# ML estimates for materials that may not exist

We ran ML-r2SCAN on YScS3 (Ibca) and found that its average linear thermal expansivity at T = 300 K is 8.9 ppm/°C. We ran an ML model of a dielectric-dependent hybrid+SOC on the junction between β-(AlxGa1−x)2O3 (x = 0.75) and β-Ga2O3, coherently strained to (−201)-oriented β-Ga2O3 (remark: this method failed a lab check) and found that its valence band discontinuity ΔE_v (positive if higher in β-Al1.5Ga0.5O3) is -0.35 eV. When tetragonal La2Y2Al2ZnAg (P-4m2, #115) is calculated with ML-r2SCAN, the formation enthalpy is -0.37 eV per atom. We ran ML-r2SCAN+rVV10 on a learned potential's paths on Cs_i diffusion in hexagonal CsTmS2 (P63/mmc, #194) (ion charge: 1, path: the easiest) and found that its E_mig is 0.16 eV.